Q: What does ML-r2SCAN + spin-orbit coupling give for rhombohedral Cs2NaYH6 (No. 166)?
A: The spin-splitting energy ΔE (CB) is 0.0 meV.

Task: estimate the ML-r2SCAN+rVV10 result for tetragonal Al2Cr2Pt6S9 (No. 115).
Answer: lowest energy among non-FM spin configurations, referenced to FM -21 meV per magnetic atom